Estimates, from a fitted model

# ML-estimated band gap [electron volts]; ML-estimated Debye temperature Θ_D [kelvin]; ML-estimated heat of formation [eV/atom]; ML-estimated volume per atom [Å³]
InCuHg2Se4 = 0.42 177 -0.36 26
Pnma LaYFe1.88Co0.12O6 = 1.94 489 -2.83 11.8
Cd3Cl6La2S4Zn = 3.37 224 -1.70 24
Li0.89Zn0.11Ge1.8In0.2N3 = 3.41 591 -0.47 11.6
YAs2 = 0.60 312 -1.05 22
Li0.45Cu0.05GeS4Pb1.75 = 1.88 204 -0.58 24
Cs0.5K0.5Zn4In5Te12 = 1.53 162 -0.52 33
Ga5Ge(LiSe3)4 = 2.54 243 -0.90 24
SbS0.96O0.04I = 1.90 146 -0.33 30
F-43m GaAs0.99N0.01 = 1.30 342 -0.40 23
Mg3Pt0.2B2Sn0.8O8 = 3.82 619 -2.71 9.7
Be3Dy2P8Sn3 = 1.02 363 -0.54 21
Mn4Ga6SiSnS16 = 2.87 288 -0.90 22
C2/m Tb4Si(SeO)4 = 1.96 288 -2.85 18.7
Dy(AuTe)3 = 0.29 143 -0.58 26
F-43m InAs0.68Sb0.32 = 0.16 230 -0.24 30
Cu2ZnSn0.76Ge0.24S4 = 1.59 317 -0.58 19.7
TmV2Co0.1Bi0.9O8 = 2.30 361 -2.53 13.4
MnVO4 = 1.52 452 -2.24 12.0
Cu0.665Ga0.635Sn0.0036Ge0.3564S2 = 2.31 322 -0.66 19.7
Ba0.01Cu0.99GeO3 = 3.49 357 -1.48 12.1
LaSbS2Cl2 = 2.45 221 -1.63 26
Zn2MoSO7 = 4.35 317 -1.77 13.8
LuBr3 = 5.25 136 -2.12 33
R-3m CsLaSe2 = 3.20 188 -2.04 36
Cmc2_1 Nb2Bi2GeO9 = 3.34 358 -2.17 13.2
Bi14W5O36 = 2.75 278 -1.66 14.2
P6_3/m C3P3.97N0.03 = 1.80 260 0.44 18.8
Lu5Ge(InS3)4 = 2.18 236 -1.51 23
Ca2NiOsS6 = 0.38 290 -1.10 18.9
Mo0.98Nb0.02S2 = 1.84 309 -0.99 17.7
Fm-3m Mg0.87Ba0.13S = 4.19 422 -1.80 20